At the ML-r²SCAN with HSE06 band edges level, P vacancy in In4AsP3 in I-42m (remark: further charges may be stable) shows a transition level above valence band (+1/0) of 0.9 eV.

At the ML-DFT-HSE06 level, a Ga-on-S antisite in Y3GaS6 in Cmc21, orthorhombic (remark: further charges may be stable) shows a transition level above valence band (+1/0) of 2.2 eV.

At the ML-DFT-HSE06 level, Mn replacing Bi in Ti2Ni2AlBi in I-42d, tetragonal (remark: further charges may be stable) shows a transition level above valence band (+1/0) of 0.1 eV.

At the ML-r²SCAN with HSE06 band edges level, Hf on O's site in MgAl2O4 in Fd-3m (remark: further charges may be stable) shows a transition level above valence band (+1/0) of 5.2 eV.

At the ML-r²SCAN+rVV10 with HSE06 band edges level, a Na interstitial in NaNb3Cu9AuI4O24 in P-1, triclinic (remark: further charges may be stable) shows a transition level above valence band (+1/0) of 1.8 eV.

At the ML-r²SCAN with HSE06 band edges level, a vacancy on the In sublattice in orthorhombic AgInS2 (remark: further charges may be stable) shows a transition level above valence band (+1/0) of 0.5 eV.

According to ML-DFT-HSE06, O vacancy in Gd2CaSnO6 in P21/c (remark: further charges may be stable) has a transition level above valence band (+1/0) of 3.0 eV.

At the ML-r²SCAN with HSE06 band edges level, Mg replacing Na in NaBaTaSe4 in P21/m, monoclinic (remark: further charges may be stable) shows a transition level above valence band (+1/0) of 2.2 eV.